Neural-network predictions for materials that may not exist:

[ML-r2SCAN+rVV10] Ra3SiSe5 (space group I4/mcm), at T = 300 K: isotope-pure lattice thermal conductivity (LTC) = 0.6 W/m-K
[ML-r2SCAN+rVV10] C13H10BrN3O3 (space group P1), at T = 300 K: isotope-pure lattice thermal conductivity (LTC) = 1.5 W/m-K
[ML-DFT (r2SCAN)] W3HfRb2O12 (space group R-3m), temperature: 300: direction-averaged phonon thermal conductivity of the isotopically pure crystal at 300 K from the Boltzmann transport equation with r2SCAN = 1.9 W/m-K
[ML-DFT (r2SCAN)] CoZn6MnSe8 (space group I-42m), at T = 300 K: isotope-pure lattice thermal conductivity (LTC) = 14 W/m-K
[ML-DFT (r2SCAN)] AuBS2 (space group P21), at T = 300 K: isotope-pure lattice thermal conductivity (LTC) = 2.0 W/m-K
[ML-DFT (r2SCAN)] Al3GaP4 (space group R3m): direction-averaged phonon thermal conductivity of the isotopically pure crystal at 300 K from the Boltzmann transport equation with r2SCAN = 51 W/m-K
[ML-DFT (r2SCAN)] Ba2BS6 (space group P21/c): direction-averaged phonon thermal conductivity of the isotopically pure crystal at 300 K from the Boltzmann transport equation with r2SCAN = 0.8 W/m-K
[ML-DFT (r2SCAN)] In3ZnSrAs3S (space group P-1), temperature: 300: direction-averaged phonon thermal conductivity of the isotopically pure crystal at 300 K from the Boltzmann transport equation with r2SCAN = 2.4 W/m-K
[ML-r2SCAN+U] Cr3Ba5O13 (space group P21), at T = 300 K: isotope-pure lattice thermal conductivity (LTC) = 0.8 W/m-K
[ML-r2SCAN+rVV10] Ca5Ba5S6O4 (space group P4/mmm): direction-averaged phonon thermal conductivity of the isotopically pure crystal at 300 K from the Boltzmann transport equation with r2SCAN = 2.6 W/m-K
[ML-DFT (r2SCAN)] NiCuMg2S4O12 (space group P21), temperature: 300: direction-averaged phonon thermal conductivity of the isotopically pure crystal at 300 K from the Boltzmann transport equation with r2SCAN = 3.0 W/m-K
[ML-r2SCAN+rVV10] Ba2BiBSe5 (space group Cmc21), at 300 K: isotope-pure lattice thermal conductivity (LTC) = 0.9 W/m-K
[ML-r2SCAN+U] NiTiWO6 (space group P-31c), at 300 K: isotope-pure lattice thermal conductivity (LTC) = 5 W/m-K
[ML-DFT (r2SCAN)] U2Ca2SrBa3O12 (space group P-1), at T = 300 K: isotope-pure lattice thermal conductivity (LTC) = 1.4 W/m-K
[ML-DFT (r2SCAN)] ZnInO2 (space group Pmn21), at T = 300 K: isotope-pure lattice thermal conductivity (LTC) = 14 W/m-K
[ML-DFT (r2SCAN)] CaH2Se2O6 (space group P21/c), at T = 300 K: isotope-pure lattice thermal conductivity (LTC) = 1.5 W/m-K
[ML-r2SCAN+rVV10] NbKrF7 (space group P21/c), at 300 K: isotope-pure lattice thermal conductivity (LTC) = 0.7 W/m-K
[ML-DFT (r2SCAN)] Mo4YNa5O16 (space group I41/a): direction-averaged phonon thermal conductivity of the isotopically pure crystal at 300 K from the Boltzmann transport equation with r2SCAN = 1.2 W/m-K
[ML-DFT (r2SCAN)] FeNdBa2O5 (space group P21), at T = 300 K: isotope-pure lattice thermal conductivity (LTC) = 1.1 W/m-K
[ML-r2SCAN+rVV10] AlCs2Ge3P2 (space group P1): direction-averaged phonon thermal conductivity of the isotopically pure crystal at 300 K from the Boltzmann transport equation with r2SCAN = 0.9 W/m-K
[ML-r2SCAN+rVV10] Cd3Li8Rb4P6 (space group P42), at T = 300 K: isotope-pure lattice thermal conductivity (LTC) = 1.3 W/m-K
[ML-r2SCAN+rVV10] CsAgS (space group P21/m), at 300 K: isotope-pure lattice thermal conductivity (LTC) = 0.7 W/m-K
[ML-r2SCAN+rVV10] HgCd21MgTe7Se16 (space group Fdd2): direction-averaged phonon thermal conductivity of the isotopically pure crystal at 300 K from the Boltzmann transport equation with r2SCAN = 1.3 W/m-K
[ML-DFT (r2SCAN)] InNdSrO4 (space group P21/c), at T = 300 K: isotope-pure lattice thermal conductivity (LTC) = 2.7 W/m-K
[ML-DFT (r2SCAN)] CdSiO3 (space group I-43m), temperature: 300: direction-averaged phonon thermal conductivity of the isotopically pure crystal at 300 K from the Boltzmann transport equation with r2SCAN = 4 W/m-K
[ML-DFT (r2SCAN)] Al2Sc4O9 (space group P-3c1), at T = 300 K: isotope-pure lattice thermal conductivity (LTC) = 10 W/m-K
[ML-r2SCAN+rVV10] PaKSb2 (space group P21), at T = 300 K: isotope-pure lattice thermal conductivity (LTC) = 1.7 W/m-K
[ML-DFT (r2SCAN)] MgCa3Te4O16 (space group P2), at T = 300 K: isotope-pure lattice thermal conductivity (LTC) = 4 W/m-K
[ML-DFT (r2SCAN)] NaSe2O2 (space group P21/c), at T = 300 K: isotope-pure lattice thermal conductivity (LTC) = 0.9 W/m-K
[ML-DFT (r2SCAN)] calcium bismuth tantalate (CaBi2Ta2O9) (space group Cmc21): direction-averaged phonon thermal conductivity of the isotopically pure crystal at 300 K from the Boltzmann transport equation with r2SCAN = 1.6 W/m-K
[ML-r2SCAN+rVV10] In5LiSe8 (space group P-42m): direction-averaged phonon thermal conductivity of the isotopically pure crystal at 300 K from the Boltzmann transport equation with r2SCAN = 3 W/m-K
[ML-DFT (r2SCAN)] Fe4As2O9 (space group Pbam), at T = 300 K: isotope-pure lattice thermal conductivity (LTC) = 5 W/m-K